{"formula": "GaAs0.75P0.0625Sb0.1875–Ge heterointerface on GaAs(001)", "xc": "ML-HSE06 + SOC", "remark": "this method failed a lab check", "VBM of GaAs0.75P0.0625Sb0.1875 relative to Ge [eV]": -0.30}
{"formula": "InAs0.9375Sb0.0625/In0.4375Al0.4375Ga0.125As on InP(110)", "xc": "ML-HSE06 + SOC", "remark": "this method failed a lab check", "VBM of InAs0.9375Sb0.0625 relative to In0.4375Al0.4375Ga0.125As [eV]": 0.51}
{"formula": "InxGa1−xP (x = 0.5)–InxGa1−xP (x = 0.25) heterointerface on GaAs(001)", "xc": "ML-HSE06 + SOC", "remark": "this method failed a lab check", "VBM of In0.5Ga0.5P relative to In0.25Ga0.75P [eV]": -0.09}
{"formula": "ZnxMg1−xSe (x = 0.75)–AlxGa1−xAs (x = 0.75) heterointerface on GaAs(001)", "xc": "ML-HSE06 + SOC", "remark": "this method failed a lab check", "VBM of Zn0.75Mg0.25Se relative to Al0.75Ga0.25As [eV]": -0.78}
{"formula": "In0.1875Ga0.8125As0.4375Sb0.5625–In0.375Al0.5625Ga0.0625As heterointerface on InP(001)", "xc": "ML-HSE06 + SOC", "remark": "this method failed a lab check", "VBM of In0.1875Ga0.8125As0.4375Sb0.5625 relative to In0.375Al0.5625Ga0.0625As [eV]": 0.80}
{"formula": "Si0.625Ge0.375/Si0.6875Ge0.3125 on Si(001)", "xc": "ML-HSE06 + SOC", "remark": "this method failed a lab check", "VBM of Si0.625Ge0.375 relative to Si0.6875Ge0.3125 [eV]": 0.07}
{"formula": "AlAs–In0.625Al0.1875Ga0.1875As0.5Sb0.5 heterointerface on GaAs(001)", "xc": "ML-HSE06 + SOC", "remark": "this method failed a lab check", "VBM of AlAs relative to In0.625Al0.1875Ga0.1875As0.5Sb0.5 [eV]": -1.34}
{"formula": "In0.375Ga0.625As0.375P0.625–Si1−xGex (x = 0.5) heterointerface on GaAs(110)", "xc": "ML-HSE06 + SOC", "remark": "this method failed a lab check", "VBM of In0.375Ga0.625As0.375P0.625 relative to Si0.5Ge0.5 [eV]": -0.42}